Estimated by a model fitted to DFT

ML-r2SCAN+rVV10 predicts that a hexagonal HfB2 (0001)/cubic HfIr3 (110) junction has a work of separation of 6.6 J/m².
ML-r2SCAN+rVV10 gives an orthorhombic SrCaSi (001)/rhombohedral IrF3 (01-12) junction a work of separation of 2.9 J/m².
ML-r2SCAN+rVV10 predicts that a cubic Cu (110)/cubic Ca3PN (110) junction (remark: this method failed a lab check: work of separation) has a work of separation of 1.8 J/m².
ML-r2SCAN+rVV10 gives a tetragonal ZnAl2Te4 (100)/tetragonal Ag2ZnSnS4 (110) junction a work of separation of 0.5 J/m².